Machine-learning estimates, not calculations

formula; symmetry; system; functional; remark; result
GaP; F-43m; Hf migration by the interstitial mechanism, zinc-blende, charge +1; estimated r²SCAN; -; migration barrier 1.75 eV
wurtzite aluminum nitride; -; complex of calcium incorporated on the aluminum sublattice and potassium incorporated on the aluminum sublattice; ML-HSE; shallow levels aren't counted; ε(2+/+) − E_v 0.4 eV
baddeleyite (zirconia); -; complex of potassium incorporated on the zirconium sublattice and lithium at an interstitial site; estimated HSE; -; pairing energy (energy cost of separating the pair) for K_Zr⁺ + Li_i⁺ -> (K_Zr–Li_i)²⁺ 0.25 eV
SnO2; P42/mnm; Be migration by the vacancy mechanism, rutile, on Sn's site, paired with a vacancy of Sn, charge -6; ML-HSE; -; migration barrier 1.73 eV